The numbers that follow are not calculations or measurements: all are machine-learned estimates of what the specified method would give. Some random noise has been added.

In the estimated r2SCAN+rVV10 description of an interface holding 13.0 atoms of F per square nanometre between Ba (110) and B-ended VB2 (0001) (remark: this method has passed no lab check, and failed one on pairs that react), the work of separation (relaxed separated slabs minus the joined interface, per unit area, with the impurity on its preferred side) is about 3.0 J/m2.
We consider Al3Sc (111) on TiSi (001) with B at a coverage of 1/3 ML where the two meet (remark: this method has passed no lab check, and failed one on pairs that react), for which the estimated r2SCAN+rVV10 relaxed adhesion energy (work per area to split the interface, minimized over which surface keeps the impurity) is 2.7 J/m2.
With exchange and correlation described by estimated r²SCAN, the minimum segregation energy (interface minus semiconductor interior, at the most favourable site) for substitutional N on the Ge site where ScGe meets Ge (001) (remark: an idealized interface) is -3.05 eV.
Note on Ge on W's site next to interstitial Nb in 2H-WSe2 (P63/mmc): binding energy (positive if they attract) (between neutral defects) with estimated HSE06 is 3.3 eV.
In this work, the full dissociation energy (cost of separating the cluster into a vacancy and individual dopants, all neutral) for the vacancy-dopant cluster P2Bi2V in α-Ge at the estimated HSE06 level is about 5.9 eV.
System: interstitial Ag next to interstitial Cr in zinc-blende ZnSe (F-43m); functional: estimated HSE06; pair binding energy for neutral pair from neutral constituents (positive means attraction): 0.3 eV.
For reference, the estimated r2SCAN+rVV10 work of separation after relaxation for Ti (0001) in contact with HfC (001) across an interface containing S at a coverage of 1/4 ML (remark: this method has passed no lab check, and failed one on pairs that react) is 2.7 J/m2.
According to estimated r²SCAN, the relaxed work of separation for the Ag (001)/Ti-ended Ti5Si3 (0001) interface with 3.1e14 atoms/cm² of P (remark: not checked against measurements) equals about 1.5 J/m2.
Result for the interface between Cr (110) and B-ended ScB2 (11-21) containing Cr at a coverage of 0.57 ML (remark: this method has passed no lab check, and failed one on pairs that react), estimated r2SCAN+rVV10 level, relaxed work of separation: 4.1 J/m2.
Estimated HSE06 predicts the binding energy (positive if they attract) (between neutral defects) for a complex of an interstitial Zr atom and a substitutional P dopant in cubic C (Fd-3m, cubic) to be about 2.6 eV.
Estimated r²SCAN predicts the work of adhesion (energy per area to part the interface into relaxed surfaces, leaving the impurity where the energy is lower) for the TiN (001)/baddeleyite-structured ZrO2 (-111) interface after the addition of 11.3 atoms/nm² of Cl (remark: not checked against measurements) to be 0.09 J/m2.
[estimated r²SCAN] The interfacial dopant segregation energy for substitutional Sb on the Si site at the Si (111) face beneath a layer of ZrW2 (remark: an idealized interface) is about -0.8 eV.
For a vacancy on the Te sublattice next to B replacing Zn in zinc-blende ZnTe, the E_bind (neutral pair from neutral constituents, positive if bound) at the estimated HSE06 level of theory is about 0.29 eV.
Q: What is the estimated r²SCAN best-site segregation energy (interface minus semiconductor interior) for a single vanadium interstitial at the interface between Sb (arsenic type) and Si (001) (remark: an idealized interface)? A: -0.4 eV.
Checked the estimated r²SCAN segregation energy (dopant energy at the best interface site minus that inside the semiconductor) for a-SiO2 on Si (001) with interstitial Mn at the interface (remark: an idealized interface; a learned potential made the glass) and got about -0.22 eV.
As for Ag on Si's site next to Y on Ge's site in zinc-blende SiGe (F-43m, an ordered alloy), the E_bind (neutral pair from neutral constituents, > 0 is attractive) with estimated HSE06 comes out at 1.8 eV.
The value we adopt for the estimated HSE06 binding energy (positive if they attract) (between neutral defects) of a defect pair of a substitutional Co impurity at the Ti site and a substitutional H impurity at the O site (Co_Ti–H_O) in rutile TiO₂ is 1.33 eV.
